Rough figures, taken from calculations and perturbed at random

At the approximate HSE06 hybrid DFT level, B on Ga's site next to C on N's site in wurtzite GaN (P63mc) (remark: B_Ga–C_N(+4) has rearranged away from the named sites; the host may rearrange around C_N(+3)) shows a pairing energy for p-type limit, EF = Ev (isolated defects minus complex) of 2.48 eV.

According to approximate HSE06 hybrid DFT, a hafnium–oxygen divacancy in ferroelectric orthorhombic HfO2 has a trap level Et − Ev (2−/3−) of 4.88 eV.